Estimated by a model fitted to DFT

h-BN, beryllium–lithium complex (Be_B–Li_i) / ML-estimated HSE06 hybrid DFT / Eb (positive if bound) for Be_B′ + Li_i^• -> (Be_B-Li_i)^× 1.67 eV
theta-Al2O3, sulfur–fluorine complex (S_O–F_i) / surrogate HSE06 hybrid DFT / Eb (positive if bound) for S_O^× + F_i′ -> (S_O-F_i)′ 0.39 eV
cuprite Cu2O, cadmium–sodium complex (CdCu–NaCu) / ML-HSE06 hybrid DFT / Eb (positive if bound) for Cd_Cu^• + Na_Cu^× -> (Cd_Cu-Na_Cu)^• 0.23 eV
CuAu-I ordered In0.5Ga0.5As (space group P-4m2), aluminum–vacancy complex (AlGa–VGa), atomically ordered alloy / ML-HSE06 hybrid DFT / Eb (positive if bound) for neutral defects 0.05 eV
sinoite (Si2N2O), lutetium–magnesium complex (LuSi–MgSi) / surrogate HSE06 hybrid DFT / Eb (positive if bound) for Fermi energy at mid-gap -1.31 eV
molybdenite (MoS2) (space group P63/mmc), chlorine–zirconium complex (ClS–ZrMo) / ML-estimated HSE06 hybrid DFT / Eb (positive if bound) for Cl_S^• + Zr_Mo′′ -> (Cl_S-Zr_Mo)′ 1.27 eV
4H-SiC (space group P63mc), O on C's site next to Sb on C's site / ML-HSE06 hybrid DFT / Eb (positive if bound) for O_C^•• + Sb_C^• -> (O_C-Sb_C)^••• -0.52 eV
InP, phosphorus–zirconium complex (PIn–ZrIn) / ML-HSE06 hybrid DFT / Eb (positive if bound) for P_In^•• + Zr_In^• -> (P_In-Zr_In)^••• -0.53 eV
Ge, tellurium–carbon complex (Te_Ge–C_i) / ML-estimated HSE06 hybrid DFT / Eb (positive if bound) for Fermi energy at the valence band edge 0.29 eV
AlN, zirconium–chromium complex (Zr_Al–Cr_i) / ML-HSE06 hybrid DFT / Eb (positive if bound) for Zr_Al^• + Cr_i^× -> (Zr_Al-Cr_i)^• 0.85 eV
monoclinic HfO2 (space group P21/c), nitrogen–sodium complex (NO–NaHf) / ML-predicted HSE06 hybrid DFT / Eb (positive if bound) for N_O′ + Na_Hf′′′ -> (N_O-Na_Hf)′′′′ -1.07 eV
HfZrO4 (space group Pc), Be on Hf's site next to C on O's site, an ordered alloy / ML-predicted HSE06 hybrid DFT / Eb (positive if bound) for Be_Hf′′ + C_O^•••• -> (Be_Hf-C_O)^•• 4.09 eV